formula	space group	functional	bulk modulus B [GPa]
Hf6RuAs2	P-62m	ML-r²SCAN	146
Zr3ScSN3	Pm-3m	ML-r²SCAN	215
CdBa2Se3 (cadmium barium selenide)	Cc	ML-r2SCAN+rVV10	38
RuBiAs	P21/c	ML-r²SCAN	101
Nb14ZnFe4MoIr3	P4/mmm	ML-r²SCAN	199
Zr6CrBi2 intermetallic	P-62m	ML-r²SCAN	96
Cr12Sb3As3P4N2	Cmm2	ML-r²SCAN	83
HgPoO3	P-1	ML-r²SCAN	40
TaNb3As6O24	P-1	ML-r²SCAN	42
Zr2GaLa intermetallic	P21/m	ML-r²SCAN	69
Ba2TaO5 (barium tantalum oxide)	I-42d	ML-r²SCAN	76
NbTiFe intermetallic	Amm2	ML-r²SCAN	144
B32Os2Pt39O3	Pmmm	ML-r²SCAN	236
Cr3GaC2 (chromium gallium carbide)	P63/mmc	ML-r²SCAN	151
Fe2SeS2	I41md	ML-r2SCAN+rVV10	28
CoNi2Cu2 intermetallic	R-3m	ML-r²SCAN	193
Sc6CSn5	C2/m	ML-r²SCAN	76
Sr7Y2Zn14Rh intermetallic	Cmcm	ML-r²SCAN	42
Nb7Mo	I4/mmm	ML-r²SCAN	182
Y2Ga5CuSi6Rh6	P4mm	ML-r²SCAN	156
Ti6NbRu5 intermetallic	Immm	ML-r²SCAN	210
C12H10PbI3N2	P-1	ML-r2SCAN+rVV10	12
CaIr3Sc7	R-3c	ML-r²SCAN	81
CaScS4 (calcium scandium sulfide)	P4/mmm	ML-r²SCAN	69